According to ML-DFT-r2SCAN, the neutral point defect V<sub>Ir</sub> in Ir<sub>3</sub>Al<sub>2</sub>Si (P-3m1, No. 164) (Ir-rich) has a defect formation enthalpy ΔH<sub>f</sub> of -0.17 eV.

According to ML-r2SCAN+rVV10, a neutral Bi vacancy in BiGaTi2S6 (P21/m) (Bi-rich) has a defect formation enthalpy ΔH<sub>f</sub> of 1.08 eV.

At the ML-DFT-r2SCAN level, a neutral N vacancy in Zn2AlO2N (Cmc21) (N-rich) shows a defect formation enthalpy ΔH<sub>f</sub> of 3.84 eV.

At the ML-DFT-r2SCAN level, a neutral N vacancy in NiZrN2 (P4/nmm) (N-rich) shows a defect formation enthalpy ΔH<sub>f</sub> of 1.03 eV.

According to ML-DFT-r2SCAN, the neutral point defect V<sub>Sc</sub> in Sc<sub>8</sub>Ni<sub>5</sub> (P2<sub>1</sub>/c, No. 14) (Sc-rich) has a defect formation enthalpy ΔH<sub>f</sub> of 1.81 eV.

At the ML-DFT-r2SCAN level, a neutral Sb vacancy in SrCu2Sb2 (I4/mmm) (Sb-rich) shows a defect formation enthalpy ΔH<sub>f</sub> of 0.47 eV.

At the ML-r2SCAN+U level, the neutral point defect V<sub>O</sub> in PO<sub>2</sub> (Pmma, No. 51) (O-rich) shows a defect formation enthalpy ΔH<sub>f</sub> of 3.33 eV.

According to ML-DFT-r2SCAN, the neutral point defect V<sub>Al</sub> in Al<sub>9</sub>Fe<sub>3</sub>Pd<sub>4</sub>Ru<sub>2</sub> (I4/mmm, No. 139) (Al-rich) has a defect formation enthalpy ΔH<sub>f</sub> of 2.12 eV.